formula	symmetry	functional	remark	estimated least direct gap [eV]
Li4ZnTeO6	C2	ML-r2SCAN	-	3.78
Ca4Mg2Sb2TeS5	P-1	ML-HSE06	-	1.31
Ca3Ce2HfO9	Pnma, no. 62	ML-HSE06	-	4.01
MnCoSnO5	P21/c	ML-r2SCAN+U+rVV10	-	1.27
LiLuSc2GeO7	Pnma, no. 62	ML-r2SCAN	-	4.54
RaBi2AsPO9	Pmmn, no. 59	ML-r2SCAN+U	-	3.58
YMgScSe4	Imma, no. 74	ML-r2SCAN	-	1.59
CsBiIn2Br6	P21/c, no. 14	ML-r2SCAN+rVV10	-	2.48
Sr4V4CoO13	P1, no. 1	ML-r2SCAN+U	-	0.60
CsBaVO4	Pnma, no. 62	ML-r2SCAN	-	4.45
HgF2	P-3m1, no. 164	ML-HSE06+D3	-	2.89
MgIn2I4	P42/mbc, no. 135	ML-HSE06	-	2.51
BaScAlFe2O7	P42/mnm, no. 136	ML-r2SCAN+U	-	2.85
MnTl2Cl4	Pbam	ML-r2SCAN+U+rVV10	-	2.94
CoZrO3	P21/m, no. 11	ML-r2SCAN	-	1.81
Nb3SCl4Br3	P3m1	ML-HSE06	-	1.64
LiTeO4	P-1, no. 2	ML-r2SCAN+rVV10	-	2.56
YSbSe3	R3m, no. 160	ML-HSE06+D3	-	1.27
NaTbS2	R-3m	ML-HSE06	4f levels left out	4.01
P4H8C13O2	P4/mmm, no. 123	ML-HSE06	-	3.26
TlGa2F7	C2/m, no. 12	ML-HSE06	-	6.16
Hg2ScAsO6	P21/c, no. 14	ML-r2SCAN	-	1.60
TiSn6O8	F-43m, no. 216	ML-HSE06	-	2.60
K6PaCdBr10Cl2	Fm-3m	ML-HSE06	-	2.97
C28H34N8O8S2	P-1, no. 2	ML-HSE06	-	3.22
NaCrVSe4	Pm, no. 6	ML-r2SCAN+rVV10	-	0.35
K2BeSiS4	Fddd, no. 70	ML-r2SCAN	-	3.85
CaSi7O9F12	Immm	ML-PBE0	-	8.68
C7H11NO3S	Cc, no. 9	ML-HSE06	-	6.76
YOsO4	Pna21, no. 33	ML-r2SCAN	-	0.88
Ir2Si2OS7	I41/a, no. 88	ML-HSE06	-	1.87
Sr3NiTa2O9	P-3m1, no. 164	ML-r2SCAN+U	-	3.83